At the ML-r²SCAN+rVV10 level, P21/m ZrS3(001) on C2/c LaNbO4(010) shows an interface dipole barrier of -0.23 eV.

According to ML-r2SCAN, Zr3NbSn4Ir2 in Immm, no. 71 has a real part ε_1 of the complex permittivity for 633 nm light of 5.9.

At the ML-r2SCAN level, Mg4RhPdIn2 in P-6m2 shows a Pugh's ductility index (B/G) of 2.98.

According to ML-r2SCAN, HfCo2Al5 in I4/mmm, no. 139 has a lowest principal unscreened plasma frequency of 2.65 eV.

At the ML-r²SCAN+rVV10 level, H6RuC9Se4 in P3_121, no. 152 shows an effective hole mass for density of states calculations of 8.8 m0.

According to ML-r²SCAN shifted to the HSE06 gap, KLiTiF6 in P312, no. 149 has a real part of the refractive index for E ∥ c at 589 nm of 1.45.

At the ML-r²SCAN shifted to the HSE06 gap level, TlSc2IO8 in Cmmm, no. 65 shows an optical absorption edge at 1 μm⁻¹ (direct transitions only) of 3.85 eV.

According to ML-r2SCAN, Ta2B8Mo in C2/m, no. 12 (remark: probably metallic, and in good metals electrons carry most of the heat) has a minimum phonon thermal conductivity of 2.25 W/m·K.